Estimates for ideal, clean interfaces

Formula; Functional; Remark; Work of separation [J/m²]
Pd (111) on top of YB2 (10-11); surrogate r2SCAN+rVV10; -; 3.91
CaZrO3 (001) on top of CoCr2O4 (100); surrogate r2SCAN+rVV10; -; 2.24
HfSi (001) on top of Pd20Te7 (11-20); surrogate r2SCAN+rVV10; -; 3.26
Cd (0001) coating on TiSi2 (111) (C49 structure); surrogate r2SCAN+rVV10; this method has passed no lab check, and failed one on pairs that react; 1.22
FeAl3Si2 (001) on top of TiC (100); surrogate r2SCAN+rVV10; -; 3.1
Ru5Si3 (010) on top of ScPt3 (100); surrogate r2SCAN+rVV10; -; 4.05
C2/m Ni3Sn4(100) on Cmcm TaB(010); surrogate r2SCAN+rVV10; -; 4.55
NdS (100) on top of tetragonal GeO2 (100); surrogate r2SCAN+rVV10; this method failed a lab check: work of separation; 1.52
Fd-3m Si(100) on Cmcm NaAlF4(010); surrogate r2SCAN+rVV10; -; 0.19
RbSmSe2 (0001) on top of CuInTe2 (110); surrogate r2SCAN+rVV10; -; 0.28
Fm-3m PtSn2(110) on Pmn21 WTe2(001); surrogate r2SCAN+rVV10; -; 0.38
polar orthorhombic ZrO2 (210) on top of Ge2ON2 (110); surrogate r2SCAN+rVV10; -; 2.25
La2BiO2 (103) on top of SmSI (0001); surrogate r2SCAN+rVV10; this method failed a lab check: work of separation; 0.53
TiSi (001) on top of CdGeAs2 (110); surrogate r2SCAN+rVV10; this method failed a lab check: work of separation; 1.58
Al (100) on top of NiB (110); surrogate r2SCAN+rVV10; -; 3.25
FeNi3 (100) on top of Au (111); surrogate r2SCAN+rVV10; -; 3.54